Machine-learning estimates (not first-principles results):

When Fd-3m C(111) on F-43m BP(110) is calculated with ML-r²SCAN+rVV10 with HSE06 band edges, the valence band step from BP to C is -0.42 eV.
When BaSrZnP2 (space group Cmc2_1, orthorhombic) is calculated with ML-r²SCAN+rVV10, the bulk modulus K is 47.2 GPa.
We ran ML-DFT-r2SCAN on ZrW2Mn9 (space group R-3m, rhombohedral) and found that its predicted energy band gap is 0.00 eV.
We ran ML-r²SCAN on a learned potential's paths on Cu migration by the vacancy mechanism in CuGeO3 (space group R-3) (charge: 2, path: the easiest) and found that its migration energy ΔEm is 1.93 eV.
We ran ML-DD-r²SCANH with spin-orbit coupling on LiGaTiSiO6 (space group Cm, monoclinic) and found that its predicted energy band gap is 5.83 eV.
We ran ML-DFT-r2SCAN on a dilute La solute in Cu and found that its enthalpy of solution from the pure element is 2.32 eV.
We ran ML-DFT-r2SCAN on a neutral Fe vacancy in Sr3Fe2O6 (space group I4/mmm) (Fe-rich) and found that its defect formation energy is 6.13 eV.
When the Ag self-interstitial in CaAgCuF6 (space group P-31c, trigonal) is calculated with ML-DFT-HSE06 (remark: further charges may be stable), the donor level (+1/0) above Ev is 1.19 eV.
When YMnInSe3 (space group P4/mmm) is calculated with ML-DFT-HSE06, the predicted energy band gap is 1.44 eV.
When a (100)-oriented surface of Pd4Ni5 (space group I4/mmm, tetragonal) is calculated with ML-DFT-r2SCAN, the vacuum work function is 4.58 eV.
When tetragonal KAlF4(001) with a face-centered cubic Ag(100) overlayer is calculated with ML-r²SCAN+rVV10 with HSE06 band edges (remark: this method failed a lab check), the electron Schottky barrier is 5.27 eV.
We ran an ML model of the study of adsorption in HSE06 (starting from r²SCAN's structures) on a (103)-oriented surface of ScNb6Ge4Mo10 (space group P4/nmm, tetragonal) and found that its hydrogen adsorption energy calculated with the HSE06 hybrid functional is -1.16 eV.
We ran ML-DFT-r2SCAN on a (102)-oriented surface of MnNiSi4 (space group I4/m, tetragonal) and found that its γ_surf is 1.27 J m⁻².
We ran ML-DFT-r2SCAN on Na8Li4Fe2CoH5C10 (space group P1, triclinic) and found that its predicted energy band gap is 0.74 eV.
When Sn and Rb on each other's sites in RbYSnCl6 (space group P312) (charge: 0) is calculated with ML-r²SCAN+rVV10, the total energy change on exchanging the positions of two nearby atoms is 0.68 eV.
We ran ML-DFT-r2SCAN on BaSrRhTaO6 (space group P4/n, tetragonal) (T = 300 K) and found that its lattice thermal conductivity κl in the absence of isotopic disorder is 4.2 W/(m·K).
When Ti6NbCr2GeO18 (space group P4_2nm, tetragonal) is calculated with ML-r²SCAN+U and HSE06, the static dielectric constant is 40.9.
We ran ML-DFT-r2SCAN on VMn2Ga5 (space group I4/mmm, tetragonal) and found that its formation energy is -0.21 eV atom⁻¹.
We ran an ML model of a learned potential on amorphous Ta–Si–Al–O–N (15.5 at.% Ta, 13.3 at.% Si, 7.2 at.% Al, 39.7 at.% O and 24.3 at.% N) and found that its density is 5.30 g/cm^3.
When CsRaAs (space group F-43m) is calculated with ML-DFT-r2SCAN, the electronic dielectric constant is 6.57.
When amorphous Ta–Hf–Te–O (12.5 at.% Ta, 9.7 at.% Hf, 9.1 at.% Te and 68.8 at.% O) is calculated with ML-r²SCAN+rVV10 (remark: a learned potential made the glass), the E is 84 GPa.
When Na2CdHfSe4 (space group Pc) is calculated with ML-r²SCAN+rVV10, the formation energy is -1.20 eV atom⁻¹.
We ran ML-r²SCAN with HSE06 band edges on a ScB12/Si(111) stack, with interfacial O (remark: this method failed a lab check) and found that its electron Schottky barrier is 0.39 eV.
When ScO(OH) (space group Pnma, orthorhombic) is calculated with ML-DFT-r2SCAN, the bulk modulus K is 114 GPa.